Estimates, from a fitted model

For each compound: ML-estimated electrical resistivity ρ [μΩ-cm]; ML-estimated energy of formation [eV/atom]; ML-estimated modulus of compression [GPa]
CaSnPt = 38.2 -0.92 91
Tb<sub>2</sub>Al<sub>3</sub>Ge<sub>2</sub> = 43.5 -0.63 83
GdNi<sub>2</sub>Tc<sub>2</sub>C = 118 -0.29 186
PrBi12Ru4 [Im-3] = 265 -0.13 79
Ce<sub>5</sub>Ba<sub>3</sub>V = 228 0.00 17.5
Mn<sub>2</sub>BC<sub>2</sub> = 75 -0.12 202
Zr4Ge2O = 131 -1.47 150
Na<sub>1.8</sub>Mo<sub>5.97</sub>Nb<sub>0.03</sub>Se<sub>6</sub> [P6<sub>3</sub>/m] = 110 -0.68 39.3
LaPtSb<sub>3</sub> = 106 -0.86 95
Eu<sub>2.82</sub>Ba<sub>0.18</sub>YSb<sub>3</sub> = 253 -1.27 47.0
ZrC0.3856N0.5784 = 21.0 -1.62 234
DyPdIr = 62 -0.77 167
Nb2In0.12Sn0.88C = 46.9 -0.50 173
Sc<sub>2</sub>FeP = 114 -0.94 108
CuMg3N = 35.6 -0.47 81
Ce2Sn3Ir = 166 -0.83 84
HfGePd = 286 -0.88 167
Ru4Al2O = 115 -0.74 252
EuInIr = 82 -0.58 88
Nb<sub>2</sub>CSe = 58 -0.80 188
InW<sub>3</sub> = 40.2 0.19 241
Rh<sub>3</sub>B<sub>6</sub>Os<sub>2</sub> = 45.1 -0.30 308
Zr<sub>4</sub>VGe<sub>7</sub> = 87 -0.72 128
Si2Ir = 24.3 -0.50 203